Surrogate-model predictions

ML-predicted r²SCAN predicts that vacancy-assisted diffusion of substitutional F on Te sites in zinc-blende cadmium(II) telluride [F-43m] (1+ charge state) has a migration barrier of 1.87 eV.